ML-HSE06 gives N on Te's site in BaTe2 [I4/mcm] (remark: further charges may be stable) a (0/−) defect level above the top of the valence band of 0.27 eV.
ML-HSE06 predicts that the (103) surface of CsBaPaO4 [I4mm] (from the bulk band edges) has an ionization potential (IP) of 5.00 eV.